At the ML-HSE06 with spin–orbit coupling level, the junction between Al₀.₆₈₇₅Ga₀.₃₁₂₅As₀.₈₇₅P₀.₁₂₅ and InₓAl₁₋ₓSb (x = 0.1875) grown on In₀.₄₈₂Al₀.₅₁₈As(110) (remark: this method failed a lab check) shows a conduction band offset ΔE_c (positive if lower in Al₀.₆₈₇₅Ga₀.₃₁₂₅As₀.₈₇₅P₀.₁₂₅) of 0.0 eV. At the ML-r2SCAN+rVV10 and PBEsol level, RbNd2CuSe4 (space group Cmcm) shows a static relative permittivity of 15. At the ML-HSE level, La on Bi's site in Bi4In2S9 (space group P-3c1) (remark: further charges may be stable) shows a (0/-) charge transition level above the VBM of 1.5 eV. According to ML-r²SCAN, Mn₂Ni₄Zn₃ (space group C2/m) has a bulk modulus K of 151 GPa. At the ML-GW (G0W0@r2SCAN) level, yttrium indium oxide (space group Pnma) shows an estimated band-gap energy of 4.8 eV. According to ML-r²SCAN, the (111) surface plane of zinc diphosphide (space group I4₁22) has a surface energy per unit area of 0.7 J/m^2. According to ML-r2SCAN+rVV10, monolayer MoSe2 on Ta2Se has an unrelaxed W_sep of 0.3 J/m^2. At the ML-r²SCAN level, the (001) surface of Ba6Ni7F26 (space group Immm) (from the bulk band edges) shows an IP of 6.5 eV. At the ML model of an optimally tuned hybrid with spin-orbit coupling level, ordered K₀.₅Na₀.₅O (space group Immm) shows an estimated band-gap energy of 6.0 eV. According to ML-r2SCANh, Ca₆Dy₂YTa₃O₁₈ (space group P2₁) has a ΔE_f of -3.5 eV atom⁻¹. According to ML-r²SCAN, BaZnP₂O₅ (space group P1̄) has an estimated band-gap energy of 3.6 eV. According to ML-r2SCAN with HSE06 band edges, a magnesium dopant on a copper site (MgCu) in BaCu₂O₂ (space group I4₁/amd) (remark: further charges may be stable) has a (+/0) charge transition level above the VBM of 2.4 eV.